Surrogate-model predictions

When the sodium interstitial neighboring the copper interstitial (Na_i–Cu_i) in monoclinic HfO2 is calculated with surrogate HSE06, the complex binding energy (positive = bound) for (Cu_i-Na_i)^••• formed from Cu_i^•• + Na_i^• is -0.29 eV.